{"formula": "BeF₂ (101)", "sg": "No. 136", "case": "from the bulk band edges", "xc": "ML-HSE06", "ionisation energy [eV]": 11.1}
{"formula": "AgMg₂GaS₄ (101)", "sg": "No. 121", "case": "from the bulk band edges", "xc": "ML-r2SCAN+rVV10", "ionisation energy [eV]": 6.1}
{"formula": "In3BSb4", "sg": "I-42m", "case": "(001) surface, from the bulk band edges", "xc": "ML-r²SCAN", "ionisation energy [eV]": 4.3}
{"formula": "Cu₂SiSe₃ (010)", "sg": "No. 9", "case": "from the bulk band edges", "xc": "ML-HSE06", "ionisation energy [eV]": 5.6}
{"formula": "Se₇H₆GaNaO₃S₂ (001)", "sg": "No. 19", "case": "from the bulk band edges", "xc": "ML-r2SCAN+rVV10", "ionisation energy [eV]": 5.7}
{"formula": "Cs₃CoO₄ (201)", "sg": "No. 198", "case": "from the bulk band edges", "xc": "ML-r²SCAN", "ionisation energy [eV]": 3.5}
{"formula": "BeSe (100)", "sg": "No. 216", "case": "from the bulk band edges", "xc": "ML-r²SCAN", "ionisation energy [eV]": 5.9}
{"formula": "BaCaMgP₂ (100)", "sg": "No. 36", "case": "from the bulk band edges", "xc": "ML-HSE06", "ionisation energy [eV]": 4.0}
{"formula": "Rb₉GaAu₆Cl₆ (001)", "sg": "No. 62", "case": "from the bulk band edges", "xc": "ML-HSE06", "ionisation energy [eV]": 4.0}
{"formula": "ZnYAgSe₃ (011)", "sg": "No. 63", "case": "from the bulk band edges", "xc": "ML-r2SCAN+rVV10", "ionisation energy [eV]": 5.7}
{"formula": "Al2SiTe", "sg": "P-1", "case": "(11-3) surface, from the bulk band edges", "xc": "ML-HSE06", "ionisation energy [eV]": 5.2}
{"formula": "LiCuAl2S4", "sg": "Pmn21", "case": "(103) surface, from the bulk band edges", "xc": "ML-r2SCAN+rVV10", "ionisation energy [eV]": 5.6}
{"formula": "C₁₅H₁₈INO (011̄)", "sg": "No. 2", "case": "from the bulk band edges", "xc": "ML-r2SCAN+rVV10", "ionisation energy [eV]": 5.3}
{"formula": "Co₃(BO₃)₂ kotoite (011)", "case": "from the bulk band edges", "xc": "ML-r2SCAN+U", "ionisation energy [eV]": 6.1}
{"formula": "La2Ni2O5", "sg": "C2/c", "case": "(20-1) surface, from the bulk band edges", "xc": "ML-HSE06", "ionisation energy [eV]": 5.6}
{"formula": "AgYbF₄ (100)", "sg": "No. 123", "case": "from the bulk band edges", "xc": "ML-HSE06", "ionisation energy [eV]": 7.9}